Estimates from a network trained on simulations:

[ML-DFT (r2SCAN)] Hf4MgSc4Zn9Ga2 (space group P-3m1): plasma frequency = 2.7 eV